compound, functional, remark, static dielectric constant
"amorphous Si-Al-Zr-Ca-O-N (cation ratio Si:Al:Zr:Ca = 54:31:8:7, N/(N+O) = 0.35)", ML-r2SCAN, a learned potential made the glass, 9
"amorphous Ge–Si–Te (15 at.% Ge, 17 at.% Si and 68 at.% Te)", ML-r2SCAN, a learned potential made the glass, 17
"amorphous Si0.548B0.194N0.258:H (38 at.% H, mass density 2.413 g cm⁻³)", ML-r2SCAN, a learned potential made the glass, 11
amorphous In-Sn-Ga-O (cation ratio In:Sn:Ga = 43:37:20), ML-r2SCAN, a learned potential made the glass, 15
amorphous SrLaOx (Sr:La = 56:44), ML-r2SCAN, a learned potential made the glass, 18
amorphous Hf68Al20Si12 oxynitride with 5% N, ML-r2SCAN, a learned potential made the glass, 15
amorphous Hf55S45 oxide, ML-r2SCAN, a learned potential made the glass, 10
amorphous HfNbScZrOx (Hf:Nb:Sc:Zr = 58:26:13:3), ML-r2SCAN, a learned potential made the glass, 21
"amorphous Ca–Si–H (46 at.% Ca, 29 at.% Si and 25 at.% H, mass density 1.985 g cm⁻³)", ML-r2SCAN, a learned potential made the glass, 14
amorphous Ag56Zn21In12Si11 oxide, ML-r2SCAN, a learned potential made the glass, 14
"amorphous W–Si–Sb–Se (18 at.% W, 18 at.% Si, 30 at.% Sb and 34 at.% Se)", ML-r2SCAN, a learned potential made the glass, 18
amorphous Sn41Al36Si14Ga9 oxide, ML-r2SCAN, a learned potential made the glass, 11
"amorphous W-Si-O-N (cation ratio W:Si = 72:28, N/(N+O) = 0.8)", ML-r2SCAN, a learned potential made the glass, 17
amorphous SiLaOx (Si:La = 64:36), ML-r2SCAN, a learned potential made the glass, 11
"amorphous In–Ge–As (28 at.% In, 38 at.% Ge and 34 at.% As)", ML-r2SCAN, a learned potential made the glass, 25
amorphous HfSiAlTiOx (Hf:Si:Al:Ti = 49:20:19:12), ML-r2SCAN, a learned potential made the glass, 14